Estimates for ideal, clean interfaces

formula, theory, remark, W_sep [J m⁻²]
Sc(0001) in contact with HfO2(210) (polar orthorhombic hafnia structure), ML-estimated r²SCAN+rVV10, this method failed a lab check: a work of adhesion's change between two substrates, 2.17